Estimated by a model fitted to DFT

## B2 TbZn(111) with a hexagonal AlB2(0001) overlayer
ML-predicted r²SCAN+rVV10 results
interface separation energy: 3.49 J/m²

## Pnnm CuSe2(010) on Fm-3m Rh(100)
ML-predicted r²SCAN+rVV10 results
interface separation energy: 3.09 J/m²

## tetragonal Ni3P(110) with an A15 Nb3Te(111) overlayer
ML-predicted r²SCAN+rVV10 results
interface separation energy: 3.42 J/m²

## kesterite-type Cu2ZnSnS4(100) with a tetragonal ZnSnP2(100) overlayer
ML-predicted r²SCAN+rVV10 results
interface separation energy: 2.01 J/m²

## tetragonal AgGaSe2(110) with a tetragonal BaNb4O6(100) overlayer
ML-predicted r²SCAN+rVV10 results
remark: this method failed a lab check: work of separation
interface separation energy: 1.52 J/m²

## CaCO3(10−14) (calcite type) covered by Ga(010)
ML-predicted r²SCAN+rVV10 results
remark: this method failed a lab check: a work of adhesion's change between two substrates
work of interfacial separation per unit area: 0.48 J/m²

## tetragonal MnF2(100) with a pyrite CuS2(110) overlayer
ML-predicted r²SCAN+rVV10 results
remark: this method failed a lab check: work of separation
interface separation energy: 0.48 J/m²

## cubic CsBr(110) with a cubic Nb3Pt(110) overlayer
ML-predicted r²SCAN+rVV10 results
remark: this method failed a lab check: work of separation
interface separation energy: 0.89 J/m²

## orthorhombic Pd3Te2(010) with a hexagonal Ti(0001) overlayer
ML-predicted r²SCAN+rVV10 results
interface separation energy: 3.51 J/m²

## tetragonal LiOH(001) with a face-centered cubic Pb(100) overlayer
ML-predicted r²SCAN+rVV10 results
remark: this method failed a lab check: work of separation
interface separation energy: 0.33 J/m²

## monoclinic Pt6Si5(001) with a tetragonal SrGa4(112) overlayer
ML-predicted r²SCAN+rVV10 results
interface separation energy: 2.33 J/m²

## orthorhombic KO(010) with an orthorhombic MgSiN2(100) overlayer
ML-predicted r²SCAN+rVV10 results
interface separation energy: 0.7 J/m²

## Cmcm TiSi2(010) on Pnma Sr3GeO(010)
ML-predicted r²SCAN+rVV10 results
remark: this method failed a lab check: work of separation
interface separation energy: 1.53 J/m²

## orthorhombic BaAg2(011) with a rutile-type RuO2(100) overlayer
ML-predicted r²SCAN+rVV10 results
interface separation energy: 2.05 J/m²

## NaCl-type KI(110) with a γ-Ni(111) overlayer
ML-predicted r²SCAN+rVV10 results
remark: this method failed a lab check: work of separation
interface separation energy: 0.54 J/m²

## orthorhombic HfSi(001) with a C49 ZrSi2(001) overlayer
ML-predicted r²SCAN+rVV10 results
interface separation energy: 2.38 J/m²

## ferroelectric orthorhombic HfO2(210) with a tetragonal Pd4S(100) overlayer
ML-predicted r²SCAN+rVV10 results
remark: this method failed a lab check: work of separation
interface separation energy: 1.57 J/m²

## orthorhombic Ba2ZnSb2(110) with a zinc-blende BN(110) overlayer
ML-predicted r²SCAN+rVV10 results
interface separation energy: 0.49 J/m²

## tetragonal LaOCl(001) with a cubic Laves phase YRh2(100) overlayer
ML-predicted r²SCAN+rVV10 results
remark: this method failed a lab check: work of separation
interface separation energy: 0.67 J/m²

## hexagonal Nb5N6(0001) with a face-centered cubic Pt(111) overlayer
ML-predicted r²SCAN+rVV10 results
interface separation energy: 3.27 J/m²

## orthorhombic perovskite BaTiO3(100) with a hexagonal MoP(0001) overlayer
ML-predicted r²SCAN+rVV10 results
remark: this method failed a lab check: work of separation
interface separation energy: 3.2 J/m²

## Pm-3n Nb3Te(110) on P63/mmc Ta4AlC3(0001)
ML-predicted r²SCAN+rVV10 results
interface separation energy: 4.36 J/m²

## orthorhombic perovskite GdGaO3(001) with a tetragonal Zr5Te4(110) overlayer
ML-predicted r²SCAN+rVV10 results
remark: this method failed a lab check: work of separation
interface separation energy: 1.24 J/m²

## P63/mmc Ti2GaC(10-10) on Cmcm YSi(111)
ML-predicted r²SCAN+rVV10 results
interface separation energy: 1.58 J/m²